Rough figures, taken from calculations and perturbed at random.

For Na in W at 850 K, the approximate DFT (r2SCAN) free energy of grain boundary segregation is -1.17 eV.
Approximate r2SCAN+rVV10 with HSE06 band edges predicts the CBO (film − the substrate) for P4/nmm BaHfN2(001) on R-3m SrCN2(01-12) to be about -0.16 eV.
Next is Cd0.0625Mg0.9375S/AlP0.75Sb0.25 on Ge(110), where approximate HSE06 + spin-orbit coupling puts the VBO (first layer − the second layer) at -2.44 eV.
Using approximate hybrid DFT (HSE06), we find that the pairing energy (energy released on pairing) for neutral defects for the phosphorus-scandium pair (P_Si–Sc_Si) in 4H-SiC is 3.23 eV.
Approximate hybrid DFT (HSE06) pairing energy (energy released on pairing) for Fermi level at the host's own trapped hole's level for C on O's site next to Mg on Ga's site in beta-Ga2O3 (C2/m) (remark: C_O–Mg_Ga(+5) has rearranged away from the named sites; C_O–Mg_Ga(+5) may not be converged; the host may rearrange around C_O–Mg_Ga(+5); C_O(+5) may not be converged): 3.5 eV.
At the approximate DFT (r2SCAN) level, the metastable (−2/−3) thermodynamic transition level above the valence band edge for the silicon-oxygen pair (Si_Y–O_i) in bixbyite Y2O3 is about 4.1 eV.
The short answer is that the approximate hybrid DFT (HSE06) pairing energy (energy released on pairing) for neutral defects for the gallium-sulfur pair (Ga_Al–S_N) in wurtzite AlN (P6_3mc, No. 186) is -0.28 eV.
If approximate hybrid DFT (HSE06) is used for the boron-nitrogen pair (B_Al–N_i) in w-AlN, the resulting pairing energy (energy released on pairing) for B_Al⁰ + N_i⁰ → (B_Al–N_i)⁰ is 1.71 eV.
Result for O_i at the Si0.5Ge0.5/Si(001) heterointerface (1.69×10¹⁴ cm⁻²) (remark: the alloy is an ordered stand-in), approximate DFT (r2SCAN) level, impurity energy at the interface relative to the Si interior: -0.1 eV.
